Machine-learning estimates, not calculations

compound, functional, remark, ideal work of separation [J m⁻²]
Zn (0001) grown on Ag2SeO4 (001), estimated r²SCAN+rVV10, this method failed a lab check: work of separation, 0.91